VH2 (111)/ZnV2O6 (10-1) interface
functional: ML-r2SCAN+rVV10 with HSE06 band edges
remark: this method failed a lab check
n-SBH: 0.57 eV

HfTe2 (0001)/Sb2Te3 (0001) interface
functional: ML-r2SCAN+rVV10 with HSE06 band edges
remark: this method failed a lab check
n-SBH: 0.16 eV

I41md TaP(103) on P42/mnm GeO2(110)
functional: ML-r2SCAN+rVV10 with HSE06 band edges
remark: this method failed a lab check
n-SBH: 0.38 eV

I4/mcm CuAl2(110) on P63/mmc BN(0001)
functional: ML-r2SCAN+rVV10 with HSE06 band edges
remark: this method failed a lab check
n-SBH: 2.80 eV